A machine-learned model estimated all of the following values to approximate the stated functional; they are not calculations or measurements. Some random noise has been added.

The ML-estimated r2SCAN+rVV10 data give the interfacial work of separation for the CuAu(101)-on-rock salt-type TaC(001) interface carrying 2/3 ML of H (remark: this method has passed no lab check, and failed one on pairs that react) as 1.4 J/m2.
ML-estimated HSE06 | the Ni-on-Ge substitution adjacent to H at an interstitial site in Ge (Fd-3m) | pairing energy (isolated neutral defects minus neutral pair, positive if bound) | 2.01 eV
In ML-estimated HSE06, the defect-defect binding energy associated with the Zn interstitial paired with substitutional Y on the Ge site at nearest-neighbour distance in germanium (remark: all defects neutral) is 3.2 eV.
For a system consisting of P on the Si sublattice at the boundary between Si(111) and a film of Sb (arsenic type) (remark: an idealized interface), the ML-estimated r2SCAN solute segregation energy (energy with the dopant at its preferred interface site less that with it in the semiconductor) is about -0.2 eV.
Q: What is the ML-estimated r2SCAN interfacial work of separation for a film of Au(111) on CuAl2-type Ta2Si(112) with C at 0.33 monolayer coverage at the interface (remark: not checked against measurements)? A: 1.7 J/m².
With exchange and correlation described by ML-estimated r2SCAN, the segregation energy (negative when the best interface site is more stable than a site inside the semiconductor) for the F interstitial at the buried interface of Ca (fcc)-covered SiGe(001) (remark: an idealized interface) is -3.97 eV.
The predicted work of separation (relaxed separated slabs minus the joined interface, per unit area, with the impurity on its preferred side) for Bi(0001) on rhombohedral oxyfluoride-type YOF(0001) with F at 11.6 atoms per nm² between them (remark: this method failed a lab check: a work of adhesion's change between two substrates), using ML-estimated r2SCAN+rVV10, is 0.03 J/m².
For Co(0001) in contact with Y2SiO5(-111) (X2 oxyorthosilicate structure) across an interface containing 9.2 H atoms per square nanometre (remark: this method failed a lab check: a work of adhesion's change between two substrates), the work of separation at the ML-estimated r2SCAN+rVV10 level of theory is 0.90 J/m2.
The entry for the In(101)-on-Ta-ended Ta2N(0001) (ε-Fe2N structure) interface carrying 8.3 Zr atoms per square nanometre (remark: this method has passed no lab check, and failed one on pairs that react) records the ML-estimated r2SCAN+rVV10 impurity-modified work of separation as 2.82 J/m².
The ML-estimated HSE06 value of the neutral-state binding energy for a pair of adjacent defects in rutile TiO2 comprising one Mo atom in an interstitial position and one Ru atom in place of a host Ti atom is 4.0 eV.
The binding energy (cost of moving the two defects far apart, all species neutral) for one C atom in place of a host Si atom directly beside the Ta_i defect in SiGe, ordered as zinc blende (the real alloy is random), according to ML-estimated HSE06, is about 0.9 eV.
